Machine-learning estimates, not calculations

| Compound | Theory | Remark | Work of separation [J/m²] |
|---|---|---|---|
| film of P4/mmm TaRu(101) on I4/mmm Na$_4$OI$_2$(001) | estimated r2SCAN+rVV10 | this method failed a lab check: work of separation | 0.7 |
| film of Fm$\bar{3}$m SnTe(110) on Fm$\bar{3}$m RbI(110) | estimated r2SCAN+rVV10 | - | 0.24 |
| film of Fd$\bar{3}$m Bi$_2$Sn$_2$O$_7$(110) on Fm$\bar{3}$m PbS(110) | estimated r2SCAN+rVV10 | - | 0.46 |
| film of Fm$\bar{3}$m Co$_2$FeAl(110) on Fm$\bar{3}$m Ir$_2$P(100) | estimated r2SCAN+rVV10 | - | 5.28 |